# Values estimated by a neural network for materials that may not exist (not calculations)

Calculations on BNaSe2 (No. 4) with ML-r²SCAN yield an energy offset of the second conduction band from the first of 0.2 eV.
With ML-r²SCAN, we obtain for Ag3AlLa2 (No. 8) a ΘD from the first moment of the phonon DOS of 208 K.